ML-DFT-r2SCAN predicts that nitrogen-site carbon in SiPN (space group Pnma, no. 62) (remark: further charges may be stable) has a (0/-1) defect level above the top of the valence band of 0.99 eV.
ML-DD-RSH-CAM gives indium-site carbon in InSb₂S₄Cl (space group C2/m, no. 12) (remark: further charges may be stable) a (0/-1) defect level above the top of the valence band of 1.53 eV.
ML-r2SCAN with HSE06 band edges gives S vacancy in EuTa2WS6 (space group P-6) (remark: further charges may be stable) a (0/-1) defect level above the top of the valence band of 0.96 eV.
ML-DFT-HSE06 gives Al on Ge's site in Cu2HgGeS4 (space group Pmn21) (remark: further charges may be stable) a (0/-1) defect level above the top of the valence band of 0.05 eV.
ML-DFT-HSE06 predicts that a missing tantalum atom in LiTa₂AlS₄ (space group I4̄2m, no. 121) (remark: further charges may be stable) has a (0/-1) defect level above the top of the valence band of 0.50 eV.
ML-r2SCAN+rVV10 with HSE06 band edges gives a missing indium atom in AgBe₂InS₄ (space group I4̄2m, no. 121) (remark: further charges may be stable) a (0/-1) defect level above the top of the valence band of 1.02 eV.
ML-DFT-HSE06 gives Si vacancy in MgZnSi2P4 (space group I-4) (remark: further charges may be stable) a (0/-1) defect level above the top of the valence band of 1.90 eV.
ML-DFT-HSE06 predicts that a missing bismuth atom in Al₅BiP₄ (space group I4̄, no. 82) (remark: further charges may be stable) has a (0/-1) defect level above the top of the valence band of 1.23 eV.
ML-DD-RSH-CAM gives lanthanum-site magnesium in La₂O₂Te (space group I4/mmm, no. 139) (remark: further charges may be stable) a (0/-1) defect level above the top of the valence band of 0.05 eV.
ML-DFT-HSE06 predicts that Sc on Sr's site in SrSc2O4 (space group Fd-3m) (remark: further charges may be stable) has a (0/-1) defect level above the top of the valence band of 5.22 eV.
ML-DFT-HSE06 predicts that Sn on Sr's site in Sr2NbN3 (space group C2/c) (remark: further charges may be stable) has a (0/-1) defect level above the top of the valence band of 2.85 eV.
ML-r2SCAN+rVV10 with HSE06 band edges gives zinc-site lithium in ordered Cd₀.₂Zn₀.₈Te₀.₈Se₀.₂ (space group Imm2, no. 44) (remark: further charges may be stable) a (0/-1) defect level above the top of the valence band of 0.03 eV.
ML-r2SCAN with HSE06 band edges gives zinc-site lithium in Zn₄V₂O₉ (space group P2₁, no. 4) (remark: further charges may be stable) a (0/-1) defect level above the top of the valence band of 0.80 eV.
ML-r2SCAN with HSE06 band edges predicts that gallium-site magnesium in GaNbO₄ (space group C2/m, no. 12) (remark: further charges may be stable) has a (0/-1) defect level above the top of the valence band of 1.05 eV.
ML-r2SCAN with HSE06 band edges predicts that carbon on the nitrogen site in In₂(CN₂)₃ (space group R3̄c, no. 167) (remark: further charges may be stable) has a (0/-1) defect level above the top of the valence band of 1.80 eV.
ML-DD-RSH-CAM gives phosphorus-site gallium in ZnP₂ (space group P2₁/c, no. 14) (remark: further charges may be stable) a (0/-1) defect level above the top of the valence band of 1.01 eV.